compound & method & remark & effective work function [eV] \\
\hline
OsTc in contact with amorphous hafnium silicate & ML-r2SCAN & a learned potential made the glass; this method failed a lab check & 4.48 \\
crystalline trititanium aluminide in contact with amorphous alumina, with 7 O/nm² at the interface & ML-r2SCAN & a learned potential made the glass; this method failed a lab check & 3.69 \\
largely disordered Ti$_3$Ni in contact with amorphous hafnium oxide & ML-r2SCAN & a learned potential made the glass; this method failed a lab check & 3.64 \\
crystalline HfMoC$_2$ in contact with amorphous hafnium oxide & ML-r2SCAN & a learned potential made the glass; this method failed a lab check & 4.15 \\
crystalline Al$_3$TiN$_4$ in contact with amorphous hafnium oxide & ML-r2SCAN & a learned potential made the glass; this method failed a lab check & 3.51 \\
Ca3La on amorphous SiO2 & ML-r2SCAN & a learned potential made the glass; this method failed a lab check & 3.02 \\
largely disordered Ni$_3$Hf in contact with amorphous zirconia & ML-r2SCAN & a learned potential made the glass; this method failed a lab check & 3.82 \\
crystalline zirconium in contact with amorphous hafnium silicate, with 7 O/nm² at the interface & ML-r2SCAN & a learned potential made the glass; this method failed a lab check & 3.92 \\
CuSc on amorphous ZrO2 with 2 O/nm² between them & ML-r2SCAN & a learned potential made the glass; this method failed a lab check & 3.53 \\
crystalline ScAlC$_2$ in contact with amorphous zirconia & ML-r2SCAN & a learned potential made the glass; this method failed a lab check & 3.60 \\
largely disordered LaZr in contact with amorphous hafnium oxide, with 7 O/nm² at the interface & ML-r2SCAN & a learned potential made the glass; this method failed a lab check & 3.28 \\
Be$_3$Ir in contact with amorphous hafnium oxide & ML-r2SCAN & a learned potential made the glass; this method failed a lab check & 3.59 \\
crystalline PtRe in contact with amorphous hafnium oxide & ML-r2SCAN & a learned potential made the glass; this method failed a lab check & 4.80 \\
crystalline Sc$_3$TaN$_4$ in contact with amorphous alumina & ML-r2SCAN & a learned potential made the glass; this method failed a lab check & 3.21 \\
Tl3Al on amorphous SiO2 & ML-r2SCAN & a learned potential made the glass; this method failed a lab check & 3.72 \\
crystalline MoScN$_2$ in contact with amorphous alumina, with 4.5 O/nm² at the interface & ML-r2SCAN & a learned potential made the glass; this method failed a lab check & 5.40 \\